Estimated by a model fitted to DFT

Crystal	Space group	Case	Method	Remark	Result
4H-SiC	-	Zn at the C position neighboring Ga at the Si position	ML-hybrid DFT (HSE06)	-	E_bind ((Ga_Si–Zn_C) (q = -1) formed from Ga_Si (q = -1) + Zn_C (q = 0), > 0 is attractive) 0.45 eV
HfO2	No. 29	Ni interstitial neighboring Si at the Hf position	ML-estimated hybrid DFT (HSE06)	-	E_bind (neutral pair from neutral constituents, > 0 is attractive) 1.31 eV
Si	Fd-3m	Ti migration by the vacancy mechanism, diamond-cubic, on Si's site, paired with a vacancy of Si, charge -2	surrogate DFT (r2SCAN)	-	migration barrier 1.84 eV
cubic Sc2O3	-	Sc vacancy neighboring Mn at the Sc position	ML-predicted hybrid DFT (HSE06)	-	E_bind ((Mn_Sc–V_Sc) (q = -5) formed from Mn_Sc (q = -2) + V_Sc (q = -3), > 0 is attractive) -1.35 eV
θ-Al2O3	C2/m	B on Al's site next to Sc on Al's site	surrogate hybrid DFT (HSE06)	-	E_bind ((B_Al–Sc_Al) (q = +1) formed from B_Al (q = +1) + Sc_Al (q = 0), > 0 is attractive) 0.32 eV
zincblende ZnTe	-	Cr_i migration, q = +2	ML-predicted DFT (r2SCAN)	-	migration barrier 0.66 eV
β-Ga2O3	-	Y_i migration, q = +3	ML-predicted DFT (r2SCAN)	-	migration barrier 1.03 eV
wurtzite AlN	No. 186	Zr at the Al position neighboring Sc at the Al position	estimated hybrid DFT (HSE06)	shallow levels aren't counted	(0/-1) CTL below the CBM 0.59 eV
quartz (SiO2)	No. 154	P at the O position neighboring F at the O position	surrogate hybrid DFT (HSE06)	-	E_bind ((F_O–P_O) (q = +2) formed from F_O (q = +1) + P_O (q = +1), > 0 is attractive) -0.31 eV
beta-Si3N4	-	H interstitial neighboring Fe at the Si position	estimated hybrid DFT (HSE06)	-	E_bind ((Fe_Si–H_i) (q = -3) formed from Fe_Si (q = -2) + H_i (q = -1), > 0 is attractive) -0.56 eV
monoclinic ZrO2	No. 14	C interstitial neighboring Mg at the Zr position	ML-estimated hybrid DFT (HSE06)	-	E_bind (neutral pair from neutral constituents, > 0 is attractive) 5.09 eV
wurtzite GaN	P63mc	interstitial Cl next to interstitial H	ML-hybrid DFT (HSE06)	shallow levels aren't counted	(+1/0) CTL below the CBM 1.37 eV